Task: estimate the ML-r2SCAN result for Sc2Mo3Si in P63/mmc, #194.
Answer: localized surface plasmon resonance quality factor −ε_1/ε_2 at 633 nm 0.1

Task: estimate the ML-r2SCAN result for ZrCu3 in Pm-3m.
Answer: localized surface plasmon resonance quality factor −ε_1/ε_2 at 633 nm 0.1

Q: What does ML-r2SCAN give for Pd8AgSb2 in C2/m, #12?
A: The localized surface plasmon resonance quality factor −ε_1/ε_2 at 633 nm is 0.4.

Q: What does ML-r2SCAN give for Rh3TiNi4 in P4/mmm, #123?
A: The localized surface plasmon resonance quality factor −ε_1/ε_2 at 633 nm is 0.3.

Task: estimate the ML-r2SCAN result for BaBe3Al2Zn47 in P42/nnm, #134.
Answer: localized surface plasmon resonance quality factor −ε_1/ε_2 at 633 nm 0.8

Q: What does ML-r2SCAN give for SbPd in Pm-3m, #221?
A: The localized surface plasmon resonance quality factor −ε_1/ε_2 at 633 nm is 1.0.

Task: estimate the ML-r2SCAN result for Ca2RhZn in Amm2.
Answer: localized surface plasmon resonance quality factor −ε_1/ε_2 at 633 nm 0.3

Q: What does ML-r2SCAN give for Ag3Au3Ga2 in Cmcm?
A: The localized surface plasmon resonance quality factor −ε_1/ε_2 at 633 nm is 1.3.

Q: What does ML-r2SCAN give for Mg8Pt2Ga in Immm?
A: The localized surface plasmon resonance quality factor −ε_1/ε_2 at 633 nm is 0.4.

Q: What does ML-r2SCAN give for Sc4VIr5 in P4/mmm, #123?
A: The localized surface plasmon resonance quality factor −ε_1/ε_2 at 633 nm is 0.3.

Q: What does ML-r2SCAN give for La2SRu in Fm-3m, #225?
A: The localized surface plasmon resonance quality factor −ε_1/ε_2 at 633 nm is 0.1.

Q: What does ML-r2SCAN give for CaCu5-type ThNi5?
A: The localized surface plasmon resonance quality factor −ε_1/ε_2 at 633 nm is 0.2.